Estimated by a model fitted to DFT

At the ML-predicted r2SCAN+rVV10 level, Pm-3m PbTiO3(100) on P21/m ZrSe3(001) shows a work of separation (WoS) of 0.5 J/m^2.
According to ML-predicted r2SCAN+rVV10, Zr5Ge3 (10-10) on calcium fluoride (110) (remark: this method failed a lab check: work of separation) has a work of separation (WoS) of 1.28 J/m^2.
According to ML-predicted r2SCAN+rVV10, Cmmm BiTi8O7(010) on Pm-3m LaPd3(111) has a work of separation (WoS) of 1.86 J/m^2.
At the ML-predicted r2SCAN+rVV10 level, LiGa (100) on cubic tantalum nitride (100) shows a work of separation (WoS) of 1.64 J/m^2.
According to ML-predicted r2SCAN+rVV10, Nb(110) on Li2O(111) (antifluorite structure) (remark: this method failed a lab check: a work of adhesion's change between two substrates) has an interfacial cleavage energy of 0.66 J/m^2.
According to ML-predicted r2SCAN+rVV10, nickel ditelluride (0001) on TiIr3 (100) has a work of separation (WoS) of 2.72 J/m^2.
According to ML-predicted r2SCAN+rVV10, titanium disulfide (0001) on beryllium oxide (0001)A has a work of separation (WoS) of 0.31 J/m^2.